Surrogate-model predictions

estimated HSE06 predicts that the V_{Hf}–V_{Hf} complex in HfO2 (No. 29) has a binding energy (positive if they attract) (v_Hf(0) + v_Hf(0) → v_Hf–v_Hf(0)) of 1.51 eV. surrogate HSE06 gives Ga on Sn's site next to Mg on Sn's site in alpha-SnO (P4/nmm) a binding energy (positive if they attract) (Ga_Sn(-1) + Mg_Sn(0) → Ga_Sn–Mg_Sn(-1)) of 0.19 eV. surrogate HSE06 predicts that the Ge_{Y}–Na_{Y} complex in cubic Y2O3 has a binding energy (positive if they attract) (Fermi level at the conduction band's bottom) of -1.14 eV. estimated HSE06 predicts that the Ta_{Zr}–V_{Zr} complex in ordered Hf0.5Zr0.5O2 (No. 7) (an ordered alloy) has a binding energy (positive if they attract) (between neutral defects) of 3.59 eV. estimated HSE06 predicts that the Mo_{Ti}–V_{O} complex in tetragonal SrTiO3 has a binding energy (positive if they attract) (Mo_Ti(0) + v_O(+2) → Mo_Ti–v_O(+2)) of 0.09 eV. surrogate HSE06 gives Cl on O's site next to W on Zr's site in monoclinic ZrO2 (P21/c) a binding energy (positive if they attract) (Cl_O(0) + W_Zr(-1) → Cl_O–W_Zr(-1)) of 0.91 eV. estimated HSE06 gives the Ta_{Si}–Be_{i} complex in β-Si3N4 a binding energy (positive if they attract) (between neutral defects) of 1.4 eV. surrogate HSE06 gives the Se_{C}–Ta_{C} complex in 4H-SiC a binding energy (positive if they attract) (between neutral defects) of 0.64 eV. ML-predicted HSE06 gives the Cu_{i}–H_{i} complex in α-quartz SiO2 a binding energy (positive if they attract) (Fermi level at the valence band's top) of -1.79 eV. ML-estimated HSE06 gives the P_{Ga}–Fe_{i} complex in GaN a binding energy (positive if they attract) (between neutral defects) of 1.08 eV. ML-predicted HSE06 predicts that the Ge_{Mg}–V_{O} complex in MgO has a binding energy (positive if they attract) (Ge_Mg(0) + v_O(0) → Ge_Mg–v_O(0)) of 1.19 eV. surrogate HSE06 gives Ag on Si's site next to Mg on Zr's site in ZrSiO4 (I41/amd) a binding energy (positive if they attract) (between neutral defects) of 1.33 eV.